Estimated by a model fitted to DFT

## P63mc InN(10-10) on P-3m1 Nd2O3(01-11)
surrogate r2SCAN+rVV10 results
separation work: 1.44 J m-2